Surrogate-model predictions

- wurtzite AlN, Fe in place of one Al atom paired with Ge at an Al site: ML-predicted HSE06 binding energy (positive if they attract) (between neutral defects) 2.46 eV
- cubic diamond (C), Fe_C-N_i pair: ML-estimated HSE06 binding energy (positive if they attract) (Fe_C(0) + N_i(-1) → Fe_C–N_i(-1)) 2.56 eV
- cubic BN, complex of a K_B substitution and a Li_i interstitial: ML-predicted HSE06 binding energy evaluated at mid-gap 2.75 eV
- zinc-blende GaAs, aluminum substituting for gallium next to indium substituting for gallium: estimated HSE06 binding energy (positive if they attract) (between neutral defects) -0.01 eV
- Hf0.5Zr0.5O2 in hafnia's polar orthorhombic form, with Hf and Zr in alternate (001) planes, nearest-neighbour pair of Se occupying one O site and one La atom in place of a host Hf atom: ML-estimated HSE06 defect-pair binding energy for La_Hf(-1) + Se_O(+4) → La_Hf–Se_O(+3) 1.09 eV
- tetragonal SrTiO3, Na-on-Sr substitution next to a single Cl atom replacing O: ML-predicted HSE06 fixed-charge binding energy for Cl_O(+1) + Na_Sr(-1) → Cl_O–Na_Sr(0) 0.13 eV
- silicon, Te on Si's site next to interstitial K: ML-HSE06 defect-pair binding energy for Te_Si(0) + K_i(+1) → Te_Si–K_i(+1) 0.41 eV
- 2H-MoS2 (P63/mmc), N interstitial in the first coordination shell of the O-on-S substitution: ML-estimated HSE06 binding energy (positive if they attract) (Fermi level at the valence band's top) 0.61 eV
- rhombohedral LaAlO3, nearest-neighbor pair of a Sn_Al substitution and N replacing an O atom: estimated HSE06 binding energy associated with N_O(-1) + Sn_Al(0) → N_O–Sn_Al(-1) 0.24 eV
- monoclinic HfO2 (P21/c), nearest-neighbor pair of a carbon interstitial and tantalum in place of one hafnium atom: surrogate HSE06 complex binding energy for total charge +3 -0.08 eV
- bixbyite In2O3 (Ia-3), Al at an In site paired with a Cu interstitial: estimated HSE06 binding energy (positive if they attract) (between neutral defects) 0.42 eV
- diamond-cubic Ge (Fd-3m), S_Ge-C_i complex: surrogate HSE06 energy lowering upon pairing, S_Ge(0) + C_i(0) → S_Ge–C_i(0) 2.15 eV
- wurtzite GaN, Ge at a Ga site next to Si replacing a N atom: estimated HSE06 neutral complex dissociation energy 2.78 eV
- crystalline InGaZnO4, with Ga and Zn ordered in rows, Ag on the Ga site paired with P at a Zn site: ML-estimated HSE06 fixed-charge binding energy (q = +2) 1.42 eV
- MgO (Fm-3m), Zr on Mg's site next to interstitial C: surrogate HSE06 binding energy of the pair in charge state +1 2.01 eV
- zinc-blende ZnTe, As_Zn-Sc_Zn complex: ML-estimated HSE06 binding energy in the neutral charge state 1.49 eV
- zinc-blende GaSb (F-43m), substitutional Zr on the Ga site adjacent to F at an interstitial site: ML-predicted HSE06 binding energy (positive if they attract) (between neutral defects) 1.32 eV
- rutile TiO2, complex of an Y_Ti substitution and Zn at a Ti site: ML-HSE06 fixed-charge binding energy (q = -1) 0.39 eV
- monoclinic Ga2O3, Ge on Ga's site next to P on O's site: ML-predicted HSE06 binding energy at E_F = the host's own trapped hole's level -1.51 eV
- monoclinic ZrO2, one Ta atom in place of a host Zr atom next to Nb on the Zr sublattice: ML-estimated HSE06 charge-conserving binding energy for Nb_Zr(-1) + Ta_Zr(0) → Nb_Zr–Ta_Zr(-1) 0.09 eV
- α-SnO, Sb replacing a Sn atom beside Mo replacing a Sn atom: estimated HSE06 binding energy for all-neutral constituents 0.03 eV
- orthorhombic Si2N2O, nearest-neighbour configuration of an interstitial Fe atom and La occupying one Si site: estimated HSE06 binding energy (positive if they attract) (La_Si(0) + Fe_i(+1) → La_Si–Fe_i(+1)) 1.51 eV
- fluorite CaF2, Al on Ca's site next to Be on Ca's site: ML-predicted HSE06 binding energy (attraction positive) for Al_Ca(+1) + Be_Ca(0) → Al_Ca–Be_Ca(+1) 0.45 eV
- theta-Al2O3, one Mn atom in an interstitial position directly beside the Cl interstitial: ML-predicted HSE06 binding energy of the pair in charge state +3 -0.49 eV
- cubic Sc2O3, tin on the scandium site next to a H_i interstitial: estimated HSE06 complex binding energy, Sn_Sc(+1) + H_i(-1) → Sn_Sc–H_i(0) 0.65 eV
- 4H-SiC, O interstitial beside Te in place of one Si atom: ML-predicted HSE06 binding energy associated with Te_Si(0) + O_i(-2) → Te_Si–O_i(-2) 0.82 eV
- cubic Y2O3 (Ia-3), B_Y substitutional defect in the first coordination shell of the Zn-on-Y substitution: surrogate HSE06 binding energy of the pair in charge state 0 0.88 eV
- α-quartz SiO2, Al on the Si sublattice and Ga substituting for O side by side: ML-predicted HSE06 binding energy of the complex formed via Al_Si(0) + Ga_O(+3) → Al_Si–Ga_O(+3) 3.63 eV
- cuprite (Cu2O), W_Cu-V_Cu complex: ML-HSE06 binding energy (positive if they attract) (W_Cu(+1) + v_Cu(-1) → W_Cu–v_Cu(0)) 0.79 eV
- β-Si3N4, nearest-neighbor pair of the nitrogen vacancy and barium in place of one silicon atom: ML-predicted HSE06 complex binding energy, Ba_Si(-2) + v_N(-1) → Ba_Si–v_N(-3) 1.49 eV
- zinc-blende InP, first-neighbour pair formed by a single N atom replacing P and Sn occupying one In site: ML-predicted HSE06 reaction energy gain for N_P(0) + Sn_In(+1) → N_P–Sn_In(+1) -0.08 eV